Estimates for ideal, clean interfaces

crystal; functional; remark; work of separation [J/m²]
Cmcm Pd3S (001)/I-42d CuInSe2 (101) junction; estimated r2SCAN+rVV10; this method failed a lab check: work of separation; 1.57
Pm-3m PrMg (100)/Pm-3m ZrIr3 (100) junction; estimated r2SCAN+rVV10; -; 4.52
Pcca BiGaO3 (001)/P63mc ZnO (10-10) junction; estimated r2SCAN+rVV10; -; 1.13
Pm-3m CoAl (110)/Cmcm TiSi2 (001) junction; estimated r2SCAN+rVV10; -; 3.3
Pm-3m RuAl (100)/R-3m Sr2NI (10-14) junction; estimated r2SCAN+rVV10; this method failed a lab check: work of separation; 2.06
La(111) on ZrO2(101) (tetragonal zirconia structure); estimated r2SCAN+rVV10; this method failed a lab check: a work of adhesion's change between two substrates; 1.47
Fe (110)–Ru-ended RuSi (111) interface; estimated r2SCAN+rVV10; this method has passed no lab check, and failed one on pairs that react; 3.84
C2/m Ni3Sn4 (20-1)/Fd-3m Ge (111) junction; estimated r2SCAN+rVV10; this method failed a lab check: work of separation; 1.96
P4/mmm TiAl (110)/Fddd TiGe2 (111) junction; estimated r2SCAN+rVV10; -; 2.7
Cmcm YGe (111)/I4/mmm VNi3 (001) junction; estimated r2SCAN+rVV10; -; 3.22
P-62m TaN(10-10) on Cmcm NaAlF4(010); estimated r2SCAN+rVV10; this method failed a lab check: work of separation; 0.92
Fm-3m TiN (100)/I41/amd ZrSiO4 (110) junction; estimated r2SCAN+rVV10; this method failed a lab check: work of separation; 1.09
Cmcm YSi (010)/P6/mmm SrPd5 (10-10) junction; estimated r2SCAN+rVV10; -; 3.71
I-42d ZnCN2(110) on C2/m AlWO4(20-1); estimated r2SCAN+rVV10; -; 1.02
P21/c Pd7Se2 (10-1)/Pnnm CrB4 (101) junction; estimated r2SCAN+rVV10; -; 3.09
Pm-3n Mo3Si (110)/Fd-3m Lu2Ti2O7 (110) junction; estimated r2SCAN+rVV10; this method failed a lab check: work of separation; 1.74
P4/mmm CoPt (101)/I41/amd TaBO4 (110) junction; estimated r2SCAN+rVV10; this method failed a lab check: work of separation; 1.29
Au (001)–CdF2 (111) interface; estimated r2SCAN+rVV10; this method failed a lab check: a work of adhesion's change between two substrates; 0.63
R-3m PtTe (0001)/R-3m RbYS2 (11-20) junction; estimated r2SCAN+rVV10; this method failed a lab check: work of separation; 0.42
I4/mmm Nd2O2Te (103)/Fm-3m SrF2 (110) junction; estimated r2SCAN+rVV10; -; 0.77
P4/mmm FePt (101)/Pm-3m RuAl (100) junction; estimated r2SCAN+rVV10; -; 4.13
Ir(111) on LaScO3(001) (orthorhombic perovskite structure); estimated r2SCAN+rVV10; this method failed a lab check: a work of adhesion's change between two substrates; 1.54
P42/mnm TaO2 (110)/R-3m Sb (0001) junction; estimated r2SCAN+rVV10; -; 0.51
I4/mcm Mo2B (211)/P-3m1 PdTe2 (0001) junction; estimated r2SCAN+rVV10; -; 2.17
P63/mmc AuSn(10-11) on I41/amd TbAsO4(100); estimated r2SCAN+rVV10; this method failed a lab check: work of separation; 0.57
P4/mmm FePt(001) on R-3 Pd20Te7(11-20); estimated r2SCAN+rVV10; -; 3.42
Pm-3m NiAl (110)/R-3m BaSiF6 (11-20) junction; estimated r2SCAN+rVV10; this method failed a lab check: work of separation; 0.32
Im-3m Mo (100)/Pm-3m HoTl (111) junction; estimated r2SCAN+rVV10; -; 3.23
Ga (010)–VB (111) interface; estimated r2SCAN+rVV10; this method has passed no lab check, and failed one on pairs that react; 2.72
Cmcm Pd3Te2(110) on Pm-3m HfIr3(100); estimated r2SCAN+rVV10; -; 3.68
C2/m Nb2Se (001)/Fd-3m YNi2 (110) junction; estimated r2SCAN+rVV10; -; 2.48
Fm-3m PbTe (100)/P-421m AgYTe2 (001) junction; estimated r2SCAN+rVV10; -; 0.4